To the reader: each result here is what a machine-learned model estimates the named functional would give, not a calculation or measurement. Some random noise has been added.

For the pair binding energy (neutral charge states, negative if unbound) for the nearest-neighbour pair of interstitial N and the La-on-Si substitution in SiGe, ordered as zinc blende (the real alloy is random), the ML-predicted HSE06 value is 1.62 eV.
Property: total complex binding energy (summed formation energies of the neutral constituents minus that of the neutral cluster); system: a vacancy decorated with three Se on adjacent substitutional sites in Si (Fd-3m); ML-predicted HSE06 value: about 8.2 eV.
With exchange and correlation described by ML-predicted HSE06, the incremental interstitial binding energy for an extra Zn atom between lattice sites added to a cluster of one N substituted next to a vacancy in germanium (remark: all defects neutral) is 4.5 eV.
The short answer is that the ML-predicted HSE06 binding energy (energy released when two neutral defects form a neutral pair) for an interstitial Mn atom in the first coordination shell of an extra Li atom between lattice sites in SiGe, ordered as zinc blende (the real alloy is random) is 0.76 eV.
ML-predicted HSE06 | an interstitial Co atom bound to a vacancy whose nearest neighbours include two P in germanium (remark: all defects neutral) | interstitial trapping energy | 3.9 eV
ML-predicted HSE06 predicts the binding energy (cost of moving the two defects far apart, all species neutral) for the nearest-neighbour pair of an extra Na atom between lattice sites and Mn at an interstitial site in SiGe to be 1.14 eV.
With exchange and correlation described by ML-predicted HSE06, the pairwise binding energy for the Cu interstitial next to a single Li atom replacing Si in Si (Fd-3m) (remark: all defects neutral) is 3.5 eV.
Note that the ML-predicted HSE06 binding energy of the added interstitial for an interstitial Ti atom attached to a vacancy with three B on neighbouring lattice sites in germanium (remark: all defects neutral) is about 4.47 eV.
Modelling a complex of a substitutional Y atom and one Te atom in place of a host Si atom at nearest-neighbour separation in Si (Fd-3m) with ML-predicted HSE06, one finds that the pair binding energy (neutral charge states, negative if unbound) is 2.89 eV.
The ML-predicted HSE06 value of the association energy (energy released on pairing, with all species neutral) for F at a site normally held by Ge in the first coordination shell of B at a site normally held by Ge in Ge is 0.3 eV.
Density functional theory with ML-predicted HSE06 puts the pair binding energy for a defect pair in SiGe with Li on the Ge sublattice next to interstitial Na (remark: all defects neutral) at 2.1 eV.
Estimated trapping energy (energy released when the neutral cluster binds one more neutral interstitial) for a monovacancy with two Sn substituted in its first shell in silicon after capturing the Au interstitial (ML-predicted HSE06): about 4.48 eV.
At the ML-predicted HSE06 level, the incremental binding energy (separate cluster and interstitial minus the combined complex, all neutral) for a complex of one vacancy and one Be on adjoining lattice sites in Ge (Fd-3m) with the Pt interstitial attached is 3.8 eV.
Result for substitutional W on the Ge site and a single F atom replacing Ge on neighbouring sites in germanium, ML-predicted HSE06 level, binding energy (separated minus paired, all defects neutral): 2.1 eV.
